According to ML-r²SCAN+rVV10, Tl6Br5Cl in C2/m has a CB1–CB2 separation of 0.63 eV.
At the ML-r²SCAN+rVV10 level, CsPbICl2 in Cmcm shows a CB1–CB2 separation of 0.22 eV.